Hf2Au on 4H-SiC(000-1) by ML-r2SCAN meta-GGA → interfacial energy per unit area (γ_int) 1.4 J/m^2
Rh2Ge on CdTe(001) by ML-r2SCAN meta-GGA → interfacial energy per unit area (γ_int) 0.9 J/m^2
V3Si/GaP(110) interface by ML-r2SCAN meta-GGA → interfacial energy per unit area (γ_int) 0.6 J/m^2
OsO2 on InGaP2(110) by ML-r2SCAN meta-GGA → interfacial energy per unit area (γ_int) -2.1 J/m^2
NbGe2/GaAs(110) interface by ML-r2SCAN meta-GGA → interfacial energy per unit area (γ_int) 1.1 J/m^2
Nb2AlC/CdZnTe2(110) interface by ML-r2SCAN meta-GGA → interfacial energy per unit area (γ_int) 0.7 J/m^2
Pt3Te4 on Si(110) by ML-r2SCAN meta-GGA → interfacial energy per unit area (γ_int) 0.0 J/m^2
ZrGa2/CdSe(0001) interface by ML-r2SCAN meta-GGA → interfacial energy per unit area (γ_int) 0.1 J/m^2